compound  functional  remark  estimated E_gap (incl. tail states) [eV]
amorphous As66Al28Sc6 oxynitride with 24% N  ML-HSE06  a learned potential made the glass  3.68